Neural-network predictions for known or invented materials (not calculations)

When MoCu2Gd3O6 (Pmmm, orthorhombic) is calculated with ML-HSE06, the estimated electronic band gap is 0.81 eV.

When Mo4SnCa2BaO16 (P-1, triclinic) is calculated with ML-HSE06, the estimated electronic band gap is 3.64 eV.

When Y4ScSe7 (Cm) is calculated with ML-HSE06, the estimated electronic band gap is 0.00 eV.

We ran ML-DD-RSH-CAM with spin-orbit coupling on ZnBaAs2O5 (Cmcm, orthorhombic) and found that its estimated electronic band gap is 5.90 eV.

When SnZnAg2SeS3 (Cm, monoclinic) is calculated with ML-QSGW, the estimated electronic band gap is 1.67 eV.

When Cu4As2Pb4S7 (R-3m) is calculated with ML-HSE06, the estimated electronic band gap is 0.00 eV.

We ran ML-HSE06 on RhAsTe (R3, rhombohedral) and found that its estimated electronic band gap is 0.95 eV.

We ran ML-HSE06 on Ni2Ga3Sc5O16 (P31m, trigonal) and found that its estimated electronic band gap is 2.39 eV.

We ran ML-HSE06 on HfFrCs2OF5 (I4mm, tetragonal) and found that its estimated electronic band gap is 6.01 eV.

We ran ML-HSE06 on Pd8Zn3In2 (Pmmn) and found that its estimated electronic band gap is 0.00 eV.

We ran ML-HSE06 on MoCr20Y11O48 (F222, orthorhombic) and found that its estimated electronic band gap is 2.17 eV.

We ran ML-HSE06 on MoFeF6 (P2/c, monoclinic) and found that its estimated electronic band gap is 1.49 eV.

When BaSnP2O8 (P21/c, monoclinic) is calculated with ML-HSE06, the estimated electronic band gap is 5.97 eV.

When NpRbN2 (C2/m, monoclinic) is calculated with ML-HSE06, the estimated electronic band gap is 2.17 eV.

When Ti2HgBi2PbO9 (P1, triclinic) is calculated with ML-HSEsol, the estimated electronic band gap is 3.00 eV.

We ran ML-HSE06 on ZrSiGeSe6 (Pm, monoclinic) and found that its estimated electronic band gap is 1.07 eV.

We ran ML-HSE06 on IrLaBaO6 (P312, trigonal) and found that its estimated electronic band gap is 0.75 eV.

We ran ML-DD-r2SCANH with spin-orbit coupling on ZnMgS2 (P-4m2, tetragonal) and found that its estimated electronic band gap is 4.63 eV.

We ran ML-HSE06 on C5H6LiN3O3 (P21/c, monoclinic) and found that its estimated electronic band gap is 4.41 eV.

We ran ML-HSE06 on C10H18Cl4CoN2O2 (P-1, triclinic) and found that its estimated electronic band gap is 4.27 eV.

When Cu7Si2Sn6O25 (P21/m, monoclinic) is calculated with ML-HSE06, the estimated electronic band gap is 0.45 eV.

We ran ML-HSE06 on Sc4Si5Ag3Rh2 (Fm-3m, cubic) and found that its estimated electronic band gap is 0.00 eV.

When C21H13CdNO4 (P-1) is calculated with ML-evGW0, the estimated electronic band gap is 4.80 eV.

When NaB(OH)4 (P212121) is calculated with ML-HSE06, the estimated electronic band gap is 7.15 eV.